| Crystal | Symmetry | Theory | Highest longitudinal piezoelectric charge constant d [pC/N] |
|---|---|---|---|
| Ga2CuFeO6 | R3 | ML-r²SCAN+U and HSE06 | 5 |
| Ba3Zn3(WO6)(NbO4)2 | P321 | ML-r²SCAN | 6 |
| B2O2(WO3) | I-42m | ML-r²SCAN | 1 |
| ScNb3(VO4)6 | R3 | ML-r²SCAN | 7 |
| Sr3VCuF11 | C2 | ML-PBEsol+U | 5 |
| NaFe3MoH3Pt3O10 | P1 | ML-r²SCAN+U+rVV10 and HSE06 | 7 |
| Ti3Ni4Bi4 | I-42m | ML-r²SCAN+rVV10 and r²SCAN | 6 |
| CaZnTe3SeO6 | Pmn21 | ML-r²SCAN+rVV10 and r²SCAN | 21 |
| C8H5ClN2O | P3m1 | ML-r²SCAN+rVV10 and r²SCAN | 5 |
| Cd2OS | Cm | ML-r²SCAN | 17 |
| AgZnInSe3 | Cm | ML-r²SCAN+rVV10 and r²SCAN | 5 |
| Na3Co2I7 | C2 | ML-r²SCAN+U and HSE06 | 4 |